compound  symmetry  theory  effective mass of electrons [mₑ]
FrBrCl3  P1  ML-r2SCAN+rVV10  2.08
WZn₃O₆  P2₁/c, No. 14  ML-r2SCAN  1.16
Rb₂La₃Sb₅Ru₃O₂₄  P1̄, No. 2  ML-r2SCAN  9.1
CoFeGe2S6  C2/c  ML-r2SCAN+U  4.6
Rb₂H₄TeO₆  P1̄, No. 2  ML-r2SCAN+rVV10  0.61
Zn₉YCa₃As₉  Pm, No. 6  ML-r2SCAN  0.36
SbAsH8Cl2  P4/nmm  ML-r2SCAN+rVV10  0.53
C12H8Cu3I14O6  P-1  ML-r2SCAN+rVV10  12.1
AsPSe₃  R3̄m, No. 166  ML-r2SCAN+rVV10  0.248
CrSr₃LiO₆  R3̄c, No. 167  ML-r2SCAN+U  4.4
C₁₂Cs₉O₃VSe  R3c, No. 161  ML-r2SCAN+rVV10  6.8
K₂AsS₂  Pnma, No. 62  ML-r2SCAN+rVV10  1.26